Estimated by a model fitted to DFT

| Crystal | Case | Theory | Remark | +2/+1 charge-state transition energy above the VBM [eV] |
|---|---|---|---|---|
| monoclinic HfO2 | Mo_Hf substitution paired with a Li_i interstitial | ML-predicted HSE06 | shallow levels aren't counted | 3.01 |